| Compound | Symmetry | Case | Functional | Remark | Result |
|---|---|---|---|---|---|
| bilayer TaTiTe4 | - | - | ML-r²SCAN+rVV10 | this method failed a lab check | work of adhesion (Wad) 0.362 J m⁻² |
| Nb2SnTeRhBr8 | P-1 | - | ML-HSE06 | - | estimated bandgap energy 0.97 eV |
| Au4Pd3La2(110) surface | Cmcm, no. 63 | - | ML-r2SCAN | - | surface energy per unit area 1.07 J m⁻² |
| non-crystalline Si4Te59S37 | - | - | ML-r²SCAN+D3 | a learned potential made the glass | estimated band gap (tail states excluded) 1.03 eV |
| film of cubic PbF2(111) on wurtzite-derived Mg2PN3(100) | - | - | ML-r²SCAN+rVV10 | this method failed a lab check | ideal work of separation (W_sep) 1.24 J m⁻² |
| BiPd14Mg(112) surface | P4/mmm, no. 123 | - | ML-RPBE | - | E_ads(O) from RPBE 1.16 eV |
| amorphous Sc0.7Ti0.3O1.65 on InGaAs2 | - | - | ML-r²SCAN with hybrid band edges | a learned potential made the glass; this method failed a lab check | CBO (Sc0.7Ti0.3O1.65 minus InGaAs2) 2.23 eV |
| Y4Te3Se4 | C2/m, no. 12 | Au_{i} defect | an ML model of the study of a defect (r²SCAN, against HSE06's band edges) | further charges may be stable | defect formation energy for a midgap Fermi level, minimized over the allowed atomic chemical potentials 0.70 eV |